Within ML-r²SCAN, B in Ni at 800 K is found to have a Gibbs energy of GB segregation of -1.59 eV.
amorphous As81Ta19 oxynitride with 40% N was studied in ML-r²SCAN (remark: a learned potential made the glass), where its energy of formation equals -1.41 eV/atom.
the tetragonal Ba2FeUO6 (110) surface (space group No. 139) (from the bulk band edges) was studied in ML-HSE, where its E_vac − E_VBM equals 4.93 eV.
Within ML-r²SCAN, hexagonal CaPdSn (space group No. 186) is found to have a predicted band gap of 0.00 eV.
a Ta2Se contact to monolayer MoTe2 was studied in ML-r2SCAN+rVV10 with HSE06 band edges (remark: this method failed a lab check), where its n-type Schottky barrier height equals 0.30 eV.
Within ML-r²SCAN, glassy Fe43La31Ta26 (remark: a learned potential made the glass) is found to have a mass density (ρ) of 9.03 g/cm3.
Li2Pd4As (space group P4/mmm) was studied in ML-r²SCAN, where its resistivity ρ at 300 K equals 14.9 micro-ohm cm.
Within ML-r2SCAN+D3, As17Se69Te14 glass (remark: a learned potential made the glass) is found to have a predicted bandgap energy with band tails omitted of 1.37 eV.
Within ML-r²SCAN, the rhombohedral MgSnAu (3-1-21) surface (space group No. 146) is found to have a surface formation energy of 0.78 J m-2.
Within ML-r2SCAN+U, monoclinic K2LiPO4 (space group No. 12) is found to have a high-frequency dielectric constant of 2.38.
Within ML-r²SCAN, Sr2BiAlO5 (space group Pc) is found to have a bulk modulus of 65 GPa.
Within ML-r²SCAN, the tetragonal LaPt4 (201) surface (space group No. 127) is found to have a work function of 4.18 eV.